Surrogate-model predictions

| Crystal | Symmetry | Case | Functional | Result |
|---|---|---|---|---|
| B4 ZnO | - | Ni–Ni defect pair (Niᵢ–Niᵢ) | surrogate HSE06 hybrid DFT | E_b for Fermi energy at mid-gap (> 0 is attractive) -0.3 eV |
| zinc blende GaAs | F4̄3m, cubic | Mg–F defect pair (Mg_Ga–F_As) | ML-estimated HSE06 hybrid DFT | E_b for Fermi energy at the valence band edge (> 0 is attractive) 1.55 eV |
| monoclinic HfO₂ | - | N–La defect pair (Nᵢ–La_Hf) | surrogate HSE06 hybrid DFT | E_b for Fermi energy at mid-gap (> 0 is attractive) 0.18 eV |
| 2H-MoS₂ | - | N–Sr defect pair (Nᵢ–Sr_Mo) | ML-estimated HSE06 hybrid DFT | E_b for neutral defects (> 0 is attractive) 1.5 eV |
| zircon-type ZrSiO₄ | - | H–C defect pair (Hᵢ–C_Zr) | surrogate HSE06 hybrid DFT | E_b for C_Zr[+1] + Hᵢ[+1] -> (C_Zr–Hᵢ)[+2] (> 0 is attractive) 1.21 eV |
| Hf1 O4 Zr1 | Pc, monoclinic | H–Cu defect pair (Hᵢ–Cuᵢ), ordered mixed crystal | ML-predicted HSE06 hybrid DFT | E_b for Cuᵢ[+1] + Hᵢ[+1] -> (Cuᵢ–Hᵢ)[+2] (> 0 is attractive) 0.01 eV |
| beta-Ga2O3 | C2/m | vacancy of Ga next to interstitial C | ML-estimated HSE06 hybrid DFT | E_b for neutral defects (> 0 is attractive) 6.97 eV |
| beta-Si₃N₄ | P6₃/m, hexagonal | Zn–Si defect pair (Zn_Si–Si_N) | ML-HSE06 hybrid DFT | E_b for neutral defects (> 0 is attractive) 6.06 eV |